ML-r2SCAN+rVV10 gives MgAlVBi2S7 (Imma) a crystal density of 4.64 g/cm³.
ML-r2SCAN meta-GGA predicts that GeLa8Sn2 (C2/m) has a crystal density of 6.61 g/cm³.
ML-r2SCAN meta-GGA gives Ga5IrSc3 (Amm2) a crystal density of 7.20 g/cm³.
ML-r2SCAN+rVV10 gives PrDyTe2 (P63mc) a crystal density of 7.64 g/cm³.
ML-r2SCAN meta-GGA predicts that VCu3 (Pmm2) has a crystal density of 8.32 g/cm³.
ML-r2SCAN meta-GGA predicts that Tb14Sc8Mn7Pd7 (R-3m) has a crystal density of 7.57 g/cm³.
ML-DFT (PBEsol) predicts that Cd2GeORa4 (P4/mmm) has a crystal density of 7.54 g/cm³.
ML-r2SCAN meta-GGA gives Zr3Zn11 (Immm) a crystal density of 7.44 g/cm³.